1. GaGeAs glass (atomic ratio Ga:Ge:As = 38:34:28): ML-r²SCAN+D3 (remark: a learned potential made the glass) formation energy -0.29 eV/atom
2. amorphous Ge8As11Te81: ML-r²SCAN+D3 (remark: a learned potential made the glass) formation energy 0.11 eV/atom
3. Si30.3Mg4.5O65.2 glass: ML-DFT (r2SCAN) (remark: a learned potential made the glass) formation energy -2.91 eV/atom
4. Si21.2Sr10.2Al6.4O62.2 glass: ML-DFT (r2SCAN) (remark: a learned potential made the glass) formation energy -3.10 eV/atom
5. Si32.4Mg1.4O66.2 glass: ML-DFT (r2SCAN) (remark: a learned potential made the glass) formation energy -2.92 eV/atom
6. GeSbSe glass (atomic ratio Ge:Sb:Se = 29:20:51): ML-r²SCAN+D3 (remark: a learned potential made the glass) formation energy -0.15 eV/atom
7. Ga24As46S30 glass: ML-r²SCAN+D3 (remark: a learned potential made the glass) formation energy -0.27 eV/atom
8. GeSiSbTe glass (atomic ratio Ge:Si:Sb:Te = 47:22:14:17): ML-r²SCAN+D3 (remark: a learned potential made the glass) formation energy 0.01 eV/atom
9. Mg–Si–Y–O–N glass (29.3 at.% Mg, 13.7 at.% Si, 4.3 at.% Y, 32.2 at.% O and 20.6 at.% N): ML-DFT (r2SCAN) (remark: a learned potential made the glass) formation energy -2.22 eV/atom
10. GeSiAsS glass (atomic ratio Ge:Si:As:S = 6:8:19:67): ML-r²SCAN+D3 (remark: a learned potential made the glass) formation energy -0.23 eV/atom
11. GeTeSe glass (atomic ratio Ge:Te:Se = 9:9:82): ML-r²SCAN+D3 (remark: a learned potential made the glass) formation energy 0.02 eV/atom
12. Al18.7Si14.1Mg5.4O61.8 glass: ML-DFT (r2SCAN) (remark: a learned potential made the glass) formation energy -3.01 eV/atom
13. La–Ta–Si–O–N glass (22 at.% La, 8.6 at.% Ta, 8.6 at.% Si, 38.2 at.% O and 22.5 at.% N): ML-DFT (r2SCAN) (remark: a learned potential made the glass) formation energy -2.62 eV/atom
14. Si–Sr–Ti–O–N glass (22.3 at.% Si, 18.5 at.% Sr, 1.3 at.% Ti, 42.3 at.% O and 15.6 at.% N): ML-DFT (r2SCAN) (remark: a learned potential made the glass) formation energy -2.61 eV/atom
15. Si–Al–Y–O–N glass (19.7 at.% Si, 15.9 at.% Al, 1.5 at.% Y, 57.9 at.% O and 5 at.% N): ML-DFT (r2SCAN) (remark: a learned potential made the glass) formation energy -2.85 eV/atom
16. GeSiSe glass (atomic ratio Ge:Si:Se = 40:11:49): ML-r²SCAN+D3 (remark: a learned potential made the glass) formation energy -0.14 eV/atom